Estimated by a model fitted to DFT

4H-SiC (P63mc), Ga on Si's site next to Sb on C's site
functional: ML-HSE06
remark: shallow levels aren't counted
+2/+1 thermodynamic level below the CBM: 3.01 eV